grossite CaAl4O7(11-1)/orthorhombic MoO3(100) was studied in ML-r2SCAN+rVV10 with HSE06 band edges, where its valence band offset ΔEv (positive if lower in MoO3) equals 1.9 eV.

Within ML-r2SCAN+rVV10 with HSE06 band edges, orthorhombic RuGa2(111)/cubic Cs2SnCl6(110) is found to have a valence band offset ΔEv (positive if lower in Cs2SnCl6) of 3.7 eV.